Neural-network predictions for materials that may not exist (not simulated directly):

BaAsO4Br (C2/m) by ML-HSE06 -> predicted band gap 3.62 eV
K2AgGaAs2 (Ibam) by ML-HSE06 -> predicted band gap 0.84 eV